Rough figures, taken from calculations and perturbed at random

When the Sn_Si-Mg_Si associate in α-quartz O2Si is calculated with approximate HSE (remark: the host may rearrange around Mg_Si–Sn_Si(+2); the host may rearrange around Mg_Si(+1); a lower state of Mg_Si(+1) may be missing), the binding energy (positive if they attract) (Fermi level at the valence band's top) is 0.72 eV.
When the Mg_Al-Cl_O associate in alpha-Al2O3 [R-3c] is calculated with approximate HSE, the transition level above valence band (+2/0) is 0.86 eV.
When the H_i-N_O associate in zircon-type HfO4Si is calculated with approximate HSE (remark: N_O–H_i(-2) is lower with its parts further apart), the binding energy (positive if they attract) (N_O(-1) + H_i(-1) → N_O–H_i(-2)) is -0.7 eV.
When F on O's site next to F on O's site in MgO [Fm-3m] is calculated with approximate HSE, the binding energy (positive if they attract) (F_O(+1) + F_O(+1) + 2 e⁻ → F_O–F_O(0)) is 1.12 eV.
We ran approximate HSE on Li on Zn's site next to N on O's site in InGaZnO4 [P2/m] (an ordered alloy) and found that its transition level above valence band (+3/-1) is 1.34 eV.
When Al migration by the interstitial mechanism in SiC [P63mc] (4H, charge +1) is calculated with approximate HSE, the migration barrier (within the (0 0 1) plane) is 0.95 eV.
When Si migration by the interstitial mechanism in ZnSe [F-43m] (zinc-blende, charge 0) is calculated with approximate r²SCAN, the migration barrier (in all three dimensions) is 0.94 eV.
When interstitial Br (Br_i) diffusion in fluorite-type CaF2 (q=+1) is calculated with approximate r²SCAN, the migration barrier (in all three dimensions) is 1.06 eV.
We ran approximate HSE on the Si_Al-Hf_Al associate in wurtzite AlN [P6_3mc] (remark: the host may rearrange around Hf_Al–Si_Al(-2)) and found that its transition level above valence band (-1/-2) is 5.75 eV.
We ran approximate HSE on the Vac_O-Al_Ti associate in tetragonal O3SrTi (remark: sensitive to the host's soft mode; the perfect host can distort, which the reference lacks) and found that its binding energy (positive if they attract) (Al_Ti(-1) + v_O(+2) → Al_Ti–v_O(+1)) is 0.24 eV.
We ran approximate HSE on the Vac_In-S_P associate in zinc-blende InP [F-43m] (remark: S_P–v_In can rearrange into a lower defect; v_In(0) can rearrange into a lower defect; the host may rearrange around v_In(0); v_In can rearrange into a lower defect) and found that its binding energy (positive if they attract) (between neutral defects) is 1.86 eV.
When the S_As-S_As associate in CuAu-I ordered In0.5Ga0.5As [P-4m2] (an ordered alloy) is calculated with approximate HSE, the binding energy (positive if they attract) (Fermi level at mid-gap) is 0.01 eV.
When the Sn_Ga-Li_Ga associate in wurtzite GaN is calculated with approximate HSE, the binding energy (positive if they attract) (between neutral defects) is 3.32 eV.
We ran approximate HSE on interstitial Sb (Sb_i) diffusion in zinc-blende BN (q=-1) and found that its migration barrier (in all three dimensions) is 5.51 eV.
We ran approximate HSE on the Sr_Zr-Mg_Zr associate in monoclinic O2Zr [P2_1/c] (remark: the host may rearrange around Mg_Zr–Sr_Zr(0); the host may rearrange around Mg_Zr–Sr_Zr(-2)) and found that its transition level above valence band (0/-2) is 1.41 eV.
We ran approximate HSE on the Vac_Zr-W_Hf associate in ordered Hf0.5Zr0.5O2 [Pc] (an ordered alloy) (remark: v_Zr can rearrange into a lower defect; a level of W_Hf–v_Zr may be missing) and found that its binding energy (positive if they attract) (W_Hf(+1) + v_Zr(-4) → W_Hf–v_Zr(-3)) is 1.57 eV.
We ran approximate HSE on In on Hf's site next to Ta on Hf's site in monoclinic HfO2 [P21/c] and found that its binding energy (positive if they attract) (between neutral defects) is 4.07 eV.
When Sb on Ge's site next to a vacancy of Ge in diamond-cubic Ge [Fd-3m] is calculated with approximate HSE, the transition level above valence band (0/-1) is 0.31 eV.
We ran approximate r²SCAN on vanadium migration by the vacancy mechanism in Nb [Im-3m] (bcc, on Nb's site, paired with a vacancy of Nb) and found that its migration barrier (in all three dimensions) is 0.8 eV.
We ran approximate HSE on the Vac_S-P_S associate in 2H-MoS2 (remark: P_S–v_S(-3) has its parts in two layers) and found that its binding energy (positive if they attract) (P_S(-1) + v_S(-2) → P_S–v_S(-3)) is -0.03 eV.
We ran approximate HSE on Au on Si's site next to S on Si's site in diamond cubic Si [Fd-3m] and found that its binding energy (positive if they attract) (Au_Si(-1) + S_Si(0) → Au_Si–S_Si(-1)) is 1.71 eV.
When the Li_Ga-Ca_Ga associate in monoclinic Ga2O3 is calculated with approximate HSE, the transition level above valence band (0/-1) is 1.43 eV.
When N on O's site next to a vacancy of O in bixbyite In2O3 [Ia-3] is calculated with approximate HSE (remark: the host may rearrange around N_O–v_O(+6); N_O–v_O(+6) may not be converged; the host may rearrange around N_O–v_O(+4)), the transition level below conduction band (+6/+4) is 2.71 eV.
When Zr migration by the interstitial mechanism in GaP [F-43m] (zinc-blende, charge +1, unpaired electrons: 3) is calculated with approximate r²SCAN (remark: If the spin changes on the way, to 1 unpaired electrons, the barrier in r2SCAN could be as low as 1.49 eV; If the spin changes on the way, to 1 unpaired electrons, the barrier in HSE06 could be as low as 1.59 eV), the migration barrier (in all three dimensions) is 1.95 eV.